Estimated by a model fitted to DFT

crystal & space group & system & theory & result \\
\hline
beta-gallium(III) oxide & C2/m & Ca_Ga–V_Ga & ML-HSE & Eb for (Ca_Ga-V_Ga)^-1 from Ca_Ga^-1 + V_Ga^0 (positive if bound) 0.73 eV \\
anatase (titania) & - & Ag_Ti–V_Ti & ML-predicted HSE & Eb for (Ag_Ti-V_Ti)^+1 from Ag_Ti^+1 + V_Ti^0 (positive if bound) 1.07 eV \\
hexagonal La2O3 & P-3m1 & B on La's site next to P on O's site & ML-HSE & Eb for neutral defects (positive if bound) 1.63 eV \\
bixbyite indium(III) oxide & Ia-3 & N_O–S_O & ML-HSE & Eb for (N_O-S_O)^+1 from N_O^+1 + S_O^0 (positive if bound) 1.64 eV \\
cubic cerium dioxide & - & C_Ce–Na_i & ML-estimated HSE & Eb for (C_Ce-Na_i)^+5 from C_Ce^+4 + Na_i^+1 (positive if bound) 0.33 eV \\
diamond cubic silicon & - & Cu_i–H_i & surrogate HSE & Eb for (Cu_i-H_i)^0 from Cu_i^+1 + H_i^-1 (positive if bound) 1.29 eV \\
m-zirconium dioxide & - & Ca_Zr–K_Zr & ML-HSE & Eb for Fermi level at the conduction band minimum (positive if bound) -0.84 eV \\
monoclinic hafnia & - & Sc_Hf–N_i & ML-estimated HSE & Eb for (Sc_Hf-N_i)^-2 from Sc_Hf^-1 + N_i^-1 (positive if bound) -0.09 eV \\